# Estimates from a network trained on simulations for possibly hypothetical materials (not calculations)

Formula & Symmetry & Method & Enthalpy of formation [eV/atom] \\
\hline
CrP$_2$ & P6$_3$/mmc, no. 194 & ML-r²SCAN+rVV10 & -0.3 \\